Wherever a method is named below, the value is a machine-learned estimate of what it would give, not a calculation or measurement. Some random noise has been added.

Property: relaxed work of separation; system: Na(110) on TiO2-ended SrTiO3(001) (cubic perovskite structure) with Mg at a coverage of 1.78 ML trapped beneath the film (remark: not checked against measurements); surrogate r2SCAN value: 0.61 J/m2.
For TaN(001) (rock salt structure) covered first with 0.17 ML of S and then with TiN(001) (remark: not checked against measurements), surrogate r2SCAN gives the interfacial work of separation (both surfaces relaxed, impurity retained by the one that binds it more strongly) as 0.2 J/m2.
Checked the surrogate HSE06 trap binding energy (last interstitial only, all species neutral, positive if trapped) for Ge (Fd-3m) containing the Ni interstitial attached to a vacancy decorated with four Se on adjacent substitutional sites and got about 0.9 eV.
Modelling a single Nb interstitial at the buried interface of Cd-covered Ge(001) (remark: an idealized interface) with surrogate r2SCAN, one finds that the dopant segregation energy (best interface site relative to the semiconductor interior, negative if the interface is preferred) is -2.0 eV.
For a system consisting of the V_Ge defect adjacent to the Fe-on-Ge substitution in SiGe (F-43m), the surrogate HSE06 defect binding energy (pair and separate parts all uncharged, positive means bound) is about 0.3 eV.
With surrogate HSE06, the pairwise binding energy for a complex of the Si-on-Ge substitution and one N atom in place of a host Ge atom at nearest-neighbour separation in germanium (remark: all defects neutral) is 0.38 eV.
Surrogate r2SCAN predicts the interfacial work of separation for CoAl(110) bonded to TaN(11-20) (ε-TaN structure) with an amount of B equivalent to 1/4 ML in between (remark: not checked against measurements) to be 2.1 J/m2.
In surrogate HSE06, the neutral complex binding energy associated with the Cl_i defect adjacent to the S interstitial in 4H-SiC is 1.3 eV.
As for Au(001) on rhombohedral MoB2-type MoB2(10-14) with an amount of P equivalent to 0.22 ML where the two meet (remark: this method has passed no lab check, and failed one on pairs that react), the work of separation after relaxation with surrogate r2SCAN+rVV10 comes out at 2.2 J/m2.
The surrogate r2SCAN functional places the solute segregation energy (energy with the dopant at its preferred interface site less that with it in the semiconductor) for the Cl_i defect at the interface that SiGe(001) forms with VPd3 (relaxed from COD 2311010) (remark: an idealized interface) at -2.8 eV.
For a system consisting of the W monovacancy as a nearest neighbour of one Si atom in place of a host W atom in bulk 2H-WSe2 (remark: all defects neutral), the surrogate HSE06 pairwise binding energy is 0.32 eV.
The surrogate r2SCAN prediction for the relaxed separation work of In(101) on MgF2(110) (rutile structure) with a sheet density of 5.1e14 P atoms per cm² where the two meet (remark: not checked against measurements) is 0.23 J/m2.
Note that the surrogate r2SCAN best-site segregation energy (interface minus semiconductor interior) for the Cu_i defect at the VIr3/Ge(001) interface (remark: an idealized interface) is -1.8 eV.
